Properties predicted by machine learning for possibly hypothetical materials (not simulated directly):

HfFe₆Co₁₀GeOs (space group Cmcm)
functional: ML-DFT (r2SCAN)
size of the spin polarisation at Fermi level: 36.0 %